Nb3VCo4Pd [Pmmm] by ML-r²SCAN => interband contribution to ε2 at 5 eV 10.8
Sr(111) on TiSi(210) (FeB structure) by ML-r²SCAN+rVV10 => interlayer distance at the interface 2.33 Å
CdS [P42/m], O on S's site, in the growth that favours it most by ML-r²SCAN with HSE06 band edges (remark: further charges may be stable) => energy of formation for net charge 0 with the electron chemical potential at the VBM 0.61 eV
LiCs4N5 [R-3m] by ML-r²SCAN => electronic DOS g(EF) 0.426 per eV per atom
K2SrV2O7 [P-1] by ML-r²SCAN shifted to the HSE06 gap => birefringence Δn at long wavelengths 0.075
Zr3SiO8 [I-42m], Zr vacancy by ML-HSE06 (remark: further charges may be stable) => (+1/0) donor level below the conduction band 4.25 eV
Na21La3U6W2N26 [C2/m] by ML-r²SCAN shifted to the HSE06 gap => refractive index at 589 nm for light polarized along c 2.37
PbF4 [I4_1/amd] by ML-r²SCAN => VB1–VB2 splitting 0.000 eV
LiCd2GaSe2S2 [Cm], at 300 K by ML-r²SCAN+rVV10 => κL 3.7 W/m-K
La5Fe4Ge4Ir3 [Fm-3m] by ML-r²SCAN => reflectivity for light of wavelength 450 nm 47.4 %
Ca2SnO4 [Imma] by ML-r²SCAN => minimum lattice thermal conductivity 1.17 W/m-K
Ba3Lu2In2O9 [R32] by ML-r²SCAN shifted to the HSE06 gap => birefringence (λ = 589 nm) 0.040
DyGdO3 [Pnma] by ML-r²SCAN (remark: 4f levels left out) => estimated slope of Eg versus the natural logarithm of volume -1.82 eV
Cu32H16Br2GeN8 [P-1] by ML-r²SCAN + spin-orbit coupling => spin splitting of the conduction band 0.0 meV
Sc4Pd3In [R-3m] by ML-r²SCAN => P-wave velocity VP 4.75 km s⁻¹
CaTiV(CrO4)3 [Cc] by ML-r²SCAN+U => estimated slope of Eg versus the natural logarithm of volume 0.49 eV